Estimates for ideal, clean interfaces

HfZrO$_4$(001) [P2$_1$] [ferroelectric hafnia (100)]/OsAl$_2$(001) [I4/mmm] interface
functional: ML-estimated r2SCAN+rVV10
W$_{sep}$: 2.24 J/m²

Ta(111) [Im$\bar{3}$m]/Gd$_2$BiO$_2$(103) [I4/mmm] interface
functional: ML-estimated r2SCAN+rVV10
W$_{sep}$: 2.8 J/m²

PrMg(110) [Pm$\bar{3}$m]/Zr(10$\bar{1}$0) [P6$_3$/mmc] interface
functional: ML-estimated r2SCAN+rVV10
W$_{sep}$: 2.28 J/m²

I41md TaAs(101) on Im-3m Na(100)
functional: ML-estimated r2SCAN+rVV10
W$_{sep}$: 1.49 J/m²

Nd$_2$O$_2$Se(0001) [P$\bar{3}$m1]/Bi$_2$O$_2$Se(112) [I4/mmm] interface
functional: ML-estimated r2SCAN+rVV10
W$_{sep}$: 0.76 J/m²

Fd-3m LaPt2(111) on F-43m AlAs(110)
functional: ML-estimated r2SCAN+rVV10
remark: this method failed a lab check: work of separation
W$_{sep}$: 1.93 J/m²

Pd$_4$Se(001) [P$\bar{4}$2$_1$c]/Ni$_3$Sn$_4$(100) [C2/m] interface
functional: ML-estimated r2SCAN+rVV10
W$_{sep}$: 3.62 J/m²

In(101) [I4/mmm]/Ru(10$\bar{1}$1) [P6$_3$/mmc] interface
functional: ML-estimated r2SCAN+rVV10
W$_{sep}$: 3.24 J/m²

Cu(100) [Fm$\bar{3}$m]/NiF$_2$(100) [P4$_2$/mnm] interface
functional: ML-estimated r2SCAN+rVV10
remark: this method failed a lab check: work of separation
W$_{sep}$: 0.75 J/m²

VP(10$\bar{1}$0) [P6$_3$/mmc]/HfRu(110) [Pm$\bar{3}$m] interface
functional: ML-estimated r2SCAN+rVV10
W$_{sep}$: 3.52 J/m²

MoO$_2$(101) [P4$_2$/mnm]/LiPd(0001) [P$\bar{6}$m2] interface
functional: ML-estimated r2SCAN+rVV10
W$_{sep}$: 2.75 J/m²

Fm-3m MgO(100) on Fm-3m CaO(100)
functional: ML-estimated r2SCAN+rVV10
W$_{sep}$: 0.49 J/m²